ML-PBEsol gives Zr₃NiPt₂Si₂Te (No. 44) a shear modulus of 69 GPa.